Surrogate-model predictions

estimated DFT-HSE06 gives B on Sc's site next to K on Sc's site in cubic Sc2O3 [Ia-3] an association energy for (B(Sc)-K(Sc))′ from B(Sc)^{×} + K(Sc)′ (isolated defects minus complex) of 1.46 eV.
ML-predicted DFT-HSE06 gives the tantalum–germanium complex (TaAl–GeAl) in rhombohedral perovskite lanthanum aluminate an association energy for neutral defects (isolated defects minus complex) of 0.27 eV.
surrogate DFT-HSE06 gives the tin–calcium complex (SnY–CaY) in cubic yttrium oxide an association energy for (Ca(Y)-Sn(Y))′′ from Ca(Y)′ + Sn(Y)′ (isolated defects minus complex) of -0.12 eV.
ML-predicted DFT-HSE06 predicts that Sb on Ge's site next to interstitial F in zinc-blende SiGe [F-43m] (an ordered alloy) has an association energy for neutral defects (isolated defects minus complex) of 1.55 eV.
ML-predicted DFT-HSE06 gives the copper–vacancy complex (Cu(i)–v(C)) in 4H-silicon carbide [#186] an association energy for (v(C)-Cu(i))^{•} from v(C)^{×} + Cu(i)^{•} (isolated defects minus complex) of 2.08 eV.
estimated DFT-HSE06 gives the lithium–indium complex (Li(i)–In(Cd)) in cadmium telluride (CdTe) an association energy for (In(Cd)-Li(i))^{••} from In(Cd)^{•} + Li(i)^{•} (isolated defects minus complex) of -0.31 eV.
surrogate DFT-HSE06 predicts that Mn on Hf's site next to interstitial Fe in monoclinic HfO2 [P21/c] has an association energy for (Mn(Hf)-Fe(i))′′ from Mn(Hf)′′ + Fe(i)^{×} (isolated defects minus complex) of 0.7 eV.
ML-estimated DFT-HSE06 gives the silicon–magnesium complex (SiZr–MgHf) in ordered Hf0.5Zr0.5O2 [#7] (alloy in an ordered configuration) an association energy for (Mg(Hf)-Si(Zr))′′′′ from Mg(Hf)′′ + Si(Zr)′′ (isolated defects minus complex) of -0.2 eV.
estimated DFT-HSE06 gives the tellurium–calcium complex (TeN–CaAl) in aluminum nitride (AlN) an association energy for (Ca(Al)-Te(N))^{••••} from Ca(Al)^{•} + Te(N)^{•••} (isolated defects minus complex) of 2.29 eV.
ML-DFT-HSE06 gives the zirconium–niobium complex (ZrW–NbW) in 2H-tungsten diselenide an association energy for neutral defects (isolated defects minus complex) of 0.13 eV.
surrogate DFT-HSE06 gives Ag on Be's site next to C on O's site in wurtzite BeO [P63mc] an association energy for Fermi energy at mid-gap (isolated defects minus complex) of 0.82 eV.
ML-estimated DFT-HSE06 predicts that Ta on Ga's site next to Ta on Ga's site in zinc-blende GaAs [F-43m] has an association energy for neutral defects (isolated defects minus complex) of 0.39 eV.
estimated DFT-HSE06 gives the vacancy–tantalum complex (VHf–TaSi) in zircon-type hafnium silicate an association energy for neutral defects (isolated defects minus complex) of 5.16 eV.
surrogate DFT-HSE06 predicts that Be on Ga's site next to Sn on In's site in InGaZnO4 [P2/m] (an ordered alloy) has an association energy for (Be(Ga)-Sn(In))^{••} from Be(Ga)^{•} + Sn(In)^{•} (isolated defects minus complex) of -0.21 eV.
ML-estimated DFT-HSE06 predicts that the rhenium–oxygen complex (ReGa–ON) in gallium nitride (GaN) has an association energy for (O(N)-Re(Ga))^{••••} from O(N)^{•} + Re(Ga)^{•••} (isolated defects minus complex) of -2.1 eV.
ML-predicted DFT-HSE06 gives La on Zr's site next to interstitial K in monoclinic ZrO2 [P21/c] an association energy for neutral defects (isolated defects minus complex) of 4.78 eV.
surrogate DFT-HSE06 gives the nitrogen–arsenic complex (NP–AsIn) in indium phosphide (InP) an association energy for (As(In)-N(P))^{•} from As(In)^{•} + N(P)^{×} (isolated defects minus complex) of 0.28 eV.
estimated DFT-HSE06 gives the sodium–nickel complex (Na(i)–Ni(Ga)) in monoclinic gallium oxide an association energy for (Ni(Ga)-Na(i))^{•} from Ni(Ga)^{×} + Na(i)^{•} (isolated defects minus complex) of 0.17 eV.
ML-predicted DFT-HSE06 predicts that the zinc–gallium complex (ZnSi–GaSi) in sinoite (disilicon dinitride oxide) has an association energy for (Ga(Si)-Zn(Si))′′ from Ga(Si)′ + Zn(Si)′ (isolated defects minus complex) of -0.44 eV.
ML-estimated DFT-HSE06 gives the tin–manganese complex (SnGe–MnGe) in germanium (Ge) an association energy for (Mn(Ge)-Sn(Ge))′ from Mn(Ge)′ + Sn(Ge)^{×} (isolated defects minus complex) of 0.06 eV.
surrogate DFT-HSE06 gives the nitrogen–beryllium complex (N(i)–Be(Si)) in zircon-type ZrSiO4 an association energy for (Be(Si)-N(i))′′′ from Be(Si)′′ + N(i)′ (isolated defects minus complex) of -0.67 eV.
ML-estimated DFT-HSE06 predicts that the sodium–nitrogen complex (NaGa–NP) in gallium phosphide (GaP) has an association energy for Fermi energy at the conduction band edge (isolated defects minus complex) of 0.83 eV.
ML-predicted DFT-HSE06 gives F on O's site next to interstitial Cu in alpha-quartz SiO2 [P3221] an association energy for neutral defects (isolated defects minus complex) of 4.15 eV.
surrogate DFT-HSE06 predicts that the selenium–lithium complex (SeSi–LiSi) in silicon (Si) has an association energy for Fermi energy at the valence band edge (isolated defects minus complex) of 1.68 eV.